Estimates, from a fitted model

The room-temperature ML-estimated electron affinity E_A in Rb3Cs3BrCl7 is 1.29 eV.